Surrogate-model predictions

Within ML-HSE06, substitutional Mg on the Hf site adjacent to a single Be interstitial in monoclinic HfO2 is found to have a binding energy (positive if they attract) (Mg_Hf(-2) + Be_i(0) → Mg_Hf–Be_i(-2)) of 0.53 eV.